Surrogate-model predictions

| crystal | space group | case | theory | remark | result |
|---|---|---|---|---|---|
| SiC | F-43m | 0 state of Mn(C) diffusing via V(C), 3C | ML-HSE06 | - | activation energy for migration 5.21 eV |
| corundum (Al2O3) | - | defect pair of C replacing Al and a vanadium interstitial | surrogate HSE06 | shallow levels aren't counted | transition level ε(2-/3-) measured down from the CBM 1.15 eV |